largely disordered CrPd/a-Al2O3 interface, with 2 interfacial O atoms per nm²; ML-r²SCAN (remark: a learned potential made the glass); unrelaxed work of separation 2.1 J/m²
a-Ta0.95Te0.05O2.48; ML-r2SCAN+rVV10 (remark: a learned potential made the glass); formation energy -2.9 eV/atom
a-SiO1.71N0.19–SiGe interface; ML-r2SCAN with hybrid band edges (remark: a learned potential made the glass; this method failed a lab check); electron barrier 3.4 eV
Be11Fe2Mn3 (Pm-3m); ML-r²SCAN; shear modulus 118 GPa
pseudobrookite-type CoO5Ti2; ML-r²SCAN; bulk modulus 183 GPa
amorphous Si22As30Sb16Te32; ML-r²SCAN (remark: a learned potential made the glass); static dielectric constant 19
CdZnTe2 (001) contacted by RhAs; ML-r2SCAN with HSE06 band edges (remark: this method failed a lab check); electron barrier 0.8 eV
Cu3Si (I4/mcm); ML-GGA-PBEsol; shear modulus 64 GPa
ordered SrSnGe2Se0.5S3.5 (P21), missing S atom (v(S)); ML-r2SCAN+rVV10 with HSE06 band edges (remark: further charges may be stable); transition level above valence band (0/-1) 1.4 eV
InO4Ta (P2/c), substitutional Ti on the Ta site (Ti(Ta)); ML-HSE (remark: further charges may be stable); transition level above valence band (0/-1) 1.1 eV
CrO3Sr (Pm-3m); ML-r2SCAN+U; predicted band gap 0.0 eV
AuCoPdSn (F-43m); ML-r²SCAN; plasma frequency 5.3 eV
Sr3SiO5 (I4/mcm); ML-r2SCAN0 (remark: without LO-TO splitting); highest zone-center phonon frequency 975 cm⁻¹
KSe8V6 (P-3); ML-r2SCAN+rVV10; bulk modulus 61 GPa
amorphous In54Ga36Zn10 oxide; ML-r²SCAN (remark: a learned potential made the glass); static dielectric constant 14
ordered Al0.2Ga0.8Sb (Cmc21), (510) surface plane; ML-r²SCAN; ionization potential 4.8 eV
Cu (111) on top of Li2O (111) (antifluorite type); ML-r2SCAN+rVV10 with HSE06 band edges; electron barrier 5.1 eV
Nb4O12PbSn (P4/mmm); ML-r²SCAN; hole mass 1.8 m_e
GdO2 (C2/m); ML-r2SCAN and HSE06; static dielectric constant 13
GaAs (001) contacted by Mo2N; ML-r2SCAN with HSE06 band edges (remark: this method failed a lab check); electron barrier 0.7 eV
AuLa3Ru7Sr24 (P1), (100) surface plane; ML-r²SCAN; surface energy 0.4 J/m²
MnO(SeO4) (C2/c); ML-GW (G0W0 from r2SCAN); predicted band gap 1.9 eV
Tl (0001) on top of Ca-terminated CaSnO3 (010) (orthorhombic perovskite type); ML-r2SCAN+rVV10 with HSE06 band edges; electron barrier 0.7 eV
Ba3P2 (P-1), (010) surface plane; ML-r2SCAN+rVV10; surface energy 0.6 J/m²